As$_2$CoS$_4$ in P4$_2$/m, no. 84 (at 300 K) was studied in ML-r²SCAN+U, where its median lifetime (heat carriers) equals 11.8 ps.

Ba$_4$Mg$_2$N$_9$Ta$_3$ in C2/m, no. 12 (at 300 K) was studied in ML-DFT (r2SCAN), where its median lifetime (heat carriers) equals 8.6 ps.

La$_5$O$_{12}$Sc$_3$ in I2$_1$2$_1$2$_1$, no. 24 (at 300 K) was studied in ML-DFT (r2SCAN), where its median lifetime (heat carriers) equals 17.2 ps.

CaCuO$_6$Te$_2$ in C2/c, no. 15 (at 300 K) was studied in ML-DFT (r2SCAN), where its median lifetime (heat carriers) equals 7.3 ps.

Within ML-r²SCAN+rVV10, Cl$_3$FrGe in Pm$\bar{3}$m, no. 221 (at 300 K) is found to have a median lifetime (heat carriers) of 1.96 ps.

Within ML-r²SCAN+U, Mo$_2$O$_{12}$Y$_5$ in Pmn2$_1$, no. 31 (at 300 K) is found to have a median lifetime (heat carriers) of 10.9 ps.

Dy$_3$FO$_{12}$Te$_4$ in P6$_3$mc, no. 186 (at 300 K) was studied in ML-DFT (r2SCAN), where its median lifetime (heat carriers) equals 10.4 ps.

Within ML-r²SCAN+rVV10, KSe$_4$U in P4/nbm, no. 125 (at 300 K) is found to have a median lifetime (heat carriers) of 9.7 ps.

Within ML-DFT (r2SCAN), HgCN2 in R-3m (at 300 K) is found to have a median lifetime (heat carriers) of 4.9 ps.

Within ML-r²SCAN+U, CoCr$_2$FeIn$_2$O$_8$ in P2$_1$, no. 4 (at 300 K) is found to have a median lifetime (heat carriers) of 23.6 ps.

Ag$_2$CeP$_2$ in P$\bar{3}$m1, no. 164 (at 300 K) was studied in ML-DFT (r2SCAN), where its median lifetime (heat carriers) equals 16.2 ps.

Within ML-r²SCAN+U, MgMnO$_6$Si$_2$ in R3, no. 146 (at 300 K) is found to have a median lifetime (heat carriers) of 7.4 ps.

zinc cyanamide (ZnCN$_2$) in I$\bar{4}$2d, no. 122 (at 300 K) was studied in ML-DFT (r2SCAN), where its median lifetime (heat carriers) equals 16.3 ps.

Na$_2$Nb$_4$O$_{11}$ in C2/m, no. 12 (at 300 K) was studied in ML-DFT (r2SCAN), where its median lifetime (heat carriers) equals 1.07 ps.

Within ML-DFT (r2SCAN), Li3NbO4 in P4122 (at 300 K) is found to have a median lifetime (heat carriers) of 7.2 ps.

Within ML-DFT (r2SCAN), OsPdSb$_2$Zr$_2$ in I$\bar{4}$2d, no. 122 (at 300 K) is found to have a median lifetime (heat carriers) of 23.3 ps.